Machine-learning estimates, not calculations

Bi(0001) on InTaO4(010) (wolframite structure) / surrogate r²SCAN+rVV10 (remark: this method failed a lab check: a work of adhesion's change between two substrates) / reversible work per unit area to separate the interface into two free surfaces: 0.5 J m⁻²